ML-r2SCAN predicts that Al2Fe2ScYb (space group P6/mmm, hexagonal) has an ε2^inter(0.5 eV) of 63.
ML-r²SCAN+rVV10 predicts that Br3KMg (space group Pnma, orthorhombic) has a vibrational free energy at 50 K of 21.8 meV per atom.
ML-r2SCAN predicts that Sc6Se5Sn (space group C2/m, monoclinic) has a mean imaginary part of the interband dielectric function from 800 to 2500 nm of 8.2.
ML-r2SCAN predicts that Zn2Fe3Sn (space group P63/mmc) has a maximum plasma frequency of 4.17 eV.
ML-r2SCAN gives HfPt2Sn (space group P4/mmm, tetragonal) a T_vis of a 10 nm film of 24.9 %.
ML-r²SCAN+rVV10 predicts that KLuMg6S8 (space group P-3m1) (at 300 K) has a coherences' conductivity κC as a percentage of total lattice thermal conductivity of 2.4.
ML-r2SCAN predicts that Zn5AuSn3 (space group P63/mcm) has a T_vis of a 10 nm film of 12.8 %.
ML-r2SCAN gives Ca2Nb2S9Sc2Tl2 (space group P-6m2, hexagonal) a Poisson's ratio of 0.259.
ML-r²SCAN+rVV10 gives Te2TlTm (space group R-3m, rhombohedral) a 12 component of the elastic stiffness tensor in Voigt notation of 18 GPa.
ML-r²SCAN+rVV10 and r²SCAN predicts that As2SnSr (space group I4/mcm, tetragonal) has a sum of infrared (IR) band intensities of 1076 km/mol.
ML-r2SCAN gives NiPd2Y3 (space group P4/mmm, tetragonal) a shear wave velocity of 2.21 km s⁻¹.
ML-r2SCAN predicts that CoMg3Ti5 (space group P63/mcm, hexagonal) has a ρ of 3.90 g cm⁻³.